Estimated by a model fitted to DFT

Task: estimate the estimated DFT-HSE06 result for Na migration by the vacancy mechanism in GaSb [F-43m] (zinc-blende, on Ga's site, paired with a vacancy of Ga, charge -3).
Answer: migration barrier 2.06 eV

Task: estimate the ML-DFT-r2SCAN result for titanium diffusing interstitially in ordered zinc-blende In0.5Ga0.5As (1+ charge state).
Answer: migration barrier 0.95 eV

Q: What does surrogate DFT-r2SCAN give for Ti migration by the interstitial mechanism in InP [F-43m] (zinc-blende, charge +1)?
A: The migration barrier is 1.3 eV.

Task: estimate the ML-predicted DFT-r2SCAN result for vacancy-assisted diffusion of substitutional carbon on indium sites in bixbyite In2O3 (2- charge state).
Answer: migration barrier 2.5 eV

Task: estimate the ML-DFT-r2SCAN result for Fe migration by the vacancy mechanism in SiC [F-43m] (3C, on Si's site, paired with a vacancy of Si, charge +3).
Answer: migration barrier 5.84 eV

Q: What does ML-DFT-r2SCAN give for Ru migration by the interstitial mechanism in ZnO [P63mc] (wurtzite, charge 0)?
A: The migration barrier is 1.19 eV.

Task: estimate the ML-DFT-HSE06 result for N migration by the interstitial mechanism in AlAs [F-43m] (zinc-blende, charge +1).
Answer: migration barrier 1.63 eV

Q: What does ML-predicted DFT-r2SCAN give for Hf migration by the interstitial mechanism in CdTe [F-43m] (zinc-blende, charge +4)?
A: The migration barrier is 1.48 eV.

Q: What does ML-estimated DFT-r2SCAN give for S migration by the vacancy mechanism in C [Fd-3m] (diamond-cubic, on C's site, paired with a vacancy of C, charge +1)?
A: The migration barrier is 7.92 eV.

Q: What does ML-predicted DFT-r2SCAN give for germanium diffusing interstitially in rhombohedral AlLaO3 (neutral charge state)?
A: The migration barrier is 1.01 eV.

Task: estimate the surrogate DFT-HSE06 result for vacancy-assisted diffusion of substitutional hafnium on boron sites in zinc-blende BAs (2- charge state).
Answer: migration barrier 3.85 eV

Q: What does surrogate DFT-HSE06 give for aluminum diffusing interstitially in bulk 2H-MoS2 (3+ charge state)?
A: The migration barrier is 1.21 eV.